# A fitted model's guesses for known or invented materials

We ran ML-r2SCAN+rVV10 with HSE06 band edges on NaYS<sub>2</sub>(10-14) (R-3m) on SrCu<sub>2</sub>O<sub>2</sub>(100) (I4<sub>1</sub>/amd) and found that its valence band offset (film relative to the substrate) is -0.36 eV.
We ran ML-r2SCAN+rVV10 with HSE06 band edges on SnO<sub>2</sub>(110) (P4<sub>2</sub>/mnm) on V<sub>2</sub>O<sub>5</sub>(001) (P2<sub>1</sub>/m) and found that its valence band offset (film relative to the substrate) is 0.84 eV.
When Sn<sub>2</sub>S<sub>3</sub>(101) (Pnma) on LaAlO<sub>3</sub>(110) (Pm-3m) is calculated with ML-r2SCAN+rVV10 with HSE06 band edges, the valence band offset (film relative to the substrate) is 2.34 eV.
We ran ML-r2SCAN+rVV10 with HSE06 band edges on ScPO<sub>4</sub>(110) (I4<sub>1</sub>/amd) on Pr<sub>2</sub>O<sub>2</sub>S(0001) (P-3m1) (remark: 4f levels left out) and found that its valence band offset (film relative to the substrate) is -2.31 eV.
When PbTe(100) (Fm-3m) on CuGaS<sub>2</sub>(110) (I-42d) is calculated with ML-r2SCAN+rVV10 with HSE06 band edges, the valence band offset (film relative to the substrate) is 0.31 eV.
When NaF(100) (Fm-3m) on SnO<sub>2</sub>(110) (P4<sub>2</sub>/mnm) is calculated with ML-r2SCAN+rVV10 with HSE06 band edges, the valence band offset (film relative to the substrate) is -1.83 eV.
When NaInS<sub>2</sub>(10-11) (R-3m) on Cs<sub>2</sub>ZrCl<sub>6</sub>(111) (Fm-3m) is calculated with ML-r2SCAN+rVV10 with HSE06 band edges, the valence band offset (film relative to the substrate) is 2.14 eV.
We ran ML-r2SCAN+rVV10 with HSE06 band edges on CaI<sub>2</sub>(0001) (P-3m1) on Zn<sub>2</sub>V<sub>2</sub>O<sub>7</sub>(110) (C2/m) and found that its valence band offset (film relative to the substrate) is 1.41 eV.
We ran ML-r2SCAN+rVV10 with HSE06 band edges on SnS<sub>2</sub>(0001) (P-3m1) on Bi<sub>2</sub>O<sub>2</sub>Se(103) (I4/mmm) and found that its valence band offset (film relative to the substrate) is -1.58 eV.
We ran ML-r2SCAN+rVV10 with HSE06 band edges on AgLaOS(001) (P4/nmm) on BeO(10-10) (P6<sub>3</sub>mc) and found that its valence band offset (film relative to the substrate) is 3.99 eV.
When LiO(10-12) (P6<sub>3</sub>/mmc) on Si(111) (Fd-3m), coincidence cell 4 is calculated with ML-r2SCAN+rVV10 with HSE06 band edges, the valence band offset (film relative to the substrate) is -1.93 eV.
We ran ML-r2SCAN+rVV10 with HSE06 band edges on LiBr(100) (Fm-3m) on SnTe(100) (Fm-3m) and found that its valence band offset (film relative to the substrate) is -3.10 eV.
When Pbca ZnSb(100) on Fm-3m Cs2PbCl6(110) is calculated with ML-r2SCAN+rVV10 with HSE06 band edges, the valence band offset (film relative to the substrate) is 2.30 eV.
We ran ML-r2SCAN+rVV10 with HSE06 band edges on F-43m ZnSe(111)A on Pnma GeSe(100) and found that its valence band offset (film relative to the substrate) is -0.40 eV.
When KSmS<sub>2</sub>(0001) (R-3m) on CaSnO<sub>3</sub>(0001) (R-3) is calculated with ML-r2SCAN+rVV10 with HSE06 band edges (remark: 4f levels left out), the valence band offset (film relative to the substrate) is 1.79 eV.
When TiO<sub>2</sub>(100) (P4<sub>2</sub>/mnm) on BeTe(110) (F-43m) is calculated with ML-r2SCAN+rVV10 with HSE06 band edges, the valence band offset (film relative to the substrate) is -2.95 eV.
We ran ML-r2SCAN+rVV10 with HSE06 band edges on BaZrO<sub>3</sub>(110) (Pm-3m) on BN(0001) (P6<sub>3</sub>/mmc) and found that its valence band offset (film relative to the substrate) is -0.71 eV.
When As<sub>2</sub>SO<sub>6</sub>(001) (P2<sub>1</sub>2<sub>1</sub>2) on AsS<sub>2</sub>(100) (P2<sub>1</sub>) is calculated with ML-r2SCAN+rVV10 with HSE06 band edges, the valence band offset (film relative to the substrate) is -1.88 eV.
When MgB<sub>4</sub>(101) (Pnma) on BeTe(110) (F-43m) is calculated with ML-r2SCAN+rVV10 with HSE06 band edges, the valence band offset (film relative to the substrate) is 1.22 eV.
When Pbca PdSe2(001) on Fm-3m CaF2(111), fit 2 is calculated with ML-r2SCAN+rVV10 with HSE06 band edges, the valence band offset (film relative to the substrate) is 4.57 eV.
We ran ML-r2SCAN+rVV10 with HSE06 band edges on NaYS<sub>2</sub>(0001) (R-3m) on Rb<sub>2</sub>Te(111) (Fm-3m) and found that its valence band offset (film relative to the substrate) is -0.99 eV.
We ran ML-r2SCAN+rVV10 with HSE06 band edges on ZrGeTe<sub>4</sub>(010) (Cmc2<sub>1</sub>) on PbClF(001) (P4/nmm) and found that its valence band offset (film relative to the substrate) is 3.23 eV.
We ran ML-r2SCAN+rVV10 with HSE06 band edges on P2/c ZnWO4(010) on Pnma YAlO3(001) and found that its valence band offset (film relative to the substrate) is -0.83 eV.
We ran ML-r2SCAN+rVV10 with HSE06 band edges on P21/m TiS3(001) on Pmc21 ScAlN2(110) [wurtzite (10-10)] and found that its valence band offset (film relative to the substrate) is -0.18 eV.